# A fitted model's guesses for known or invented materials (not calculations)

We ran ML-HSE06 on the point defect Li_Ca in Ca5Si2N6 (C2/m) (remark: further charges may be stable) and found that its transition level above valence band (0/-1) is 0.35 eV. We ran ML-HSE06 on Sb on S's site in La2Cu2O2TeS (P4mm) (remark: further charges may be stable) and found that its transition level above valence band (0/-1) is 0.64 eV. When the point defect Y_Ba in BaZrN2 (P4/nmm) is calculated with ML-DD-RSH-CAM (remark: further charges may be stable), the transition level above valence band (0/-1) is 2.81 eV. When the point defect Li_Sr in strontium molybdate (SrMoO4) (P21/c) is calculated with ML-r²SCAN with HSE06 band edges (remark: further charges may be stable), the transition level above valence band (0/-1) is 1.60 eV. We ran ML-r²SCAN with HSE06 band edges on the point defect Co_Ti in monoclinic barium orthotitanate (remark: further charges may be stable) and found that its transition level above valence band (0/-1) is 2.80 eV. When the point defect Al_Zn in KTlZnF4 (I4mm) is calculated with ML-DD-RSH-CAM (remark: further charges may be stable), the transition level above valence band (0/-1) is 6.50 eV. We ran ML-HSE06 on the point defect V_H in CaBr·2H2O (P21/c) (remark: further charges may be stable) and found that its transition level above valence band (0/-1) is 1.69 eV. We ran ML-PBE0 on the point defect P_Cr in bixbyite-type chromia (remark: further charges may be stable) and found that its transition level above valence band (0/-1) is 4.16 eV.